Calculated results with some random noise added

compound, symmetry, case, functional, remark, result
cubic GaAs, -, Ga_As-Zn_Ga pair, approximate HSE06, -, "energy lowering upon pairing, Ga_As(-1) + Zn_Ga(-1) → Ga_As–Zn_Ga(-2) -0.75 eV"
monoclinic HfO2, P21/c, nearest-neighbor pair of tungsten substituting for hafnium and strontium replacing a hafnium atom, approximate HSE06, the host may rearrange around Sr_Hf(0), "binding energy, neutral complex from neutral partners 5.23 eV"
β-Si3N4, -, V_Si-H_i pair, approximate HSE06, v_Si(-4) may not be converged; v_Si can rearrange into a lower defect, stabilization energy of the pair in v_Si(-4) + H_i(+1) → v_Si–H_i(-3) 4.89 eV
"crystalline InGaZnO4, with Ga and Zn ordered in rows", -, extra H atom between lattice sites immediately neighbouring W at a site normally held by In, approximate HSE06, W_In–H_i(+4) may not be converged; W_In(+3) may not be converged, reaction energy gain for W_In(+3) + H_i(+1) → W_In–H_i(+4) -0.64 eV
zinc-blende InP, -, missing P atom beside O at a P site, approximate HSE06, the host may rearrange around O_P–v_P(0), binding energy in the neutral charge state 0.86 eV
diamond, -, complex of a C_i interstitial and interstitial H, approximate HSE06, -, neutral-state association energy 4.17 eV
monoclinic Ga2O3, -, Ca_Ga-Li_i pair, approximate HSE06, -, binding energy for Ca_Ga(0) + Li_i(+1) → Ca_Ga–Li_i(+1) 0.22 eV
HfZrO4, Pc, "1NN complex of Al on the Hf sublattice with Ti at a site normally held by Hf, an ordered alloy", approximate HSE06, Al_Hf–Ti_Hf can rearrange into a lower defect, binding energy of the 0 complex -0.31 eV
diamond cubic Si, Fd-3m, platinum in place of one silicon atom beside gallium replacing a silicon atom, approximate HSE06, -, E_B (neutral) 0.97 eV
θ-Al2O3, C2/m, complex of a vacancy left by a missing O atom and Ga on the Al sublattice at nearest-neighbour separation, approximate HSE06, -, binding energy of the pair in charge state 0 0.98 eV
hexagonal La2O3, -, single Zr atom replacing La next to the V_La defect, approximate HSE06, the host may rearrange around Zr_La–v_La(+1); the host may rearrange around v_La(0), fixed-charge binding energy for Zr_La(+1) + v_La(0) → Zr_La–v_La(+1) 0.92 eV
4H-SiC, -, nearest-neighbor pair of a Si_C substitution and B at a C site, approximate HSE06, -, binding energy for B_C(0) + Si_C(0) → B_C–Si_C(0) 0.85 eV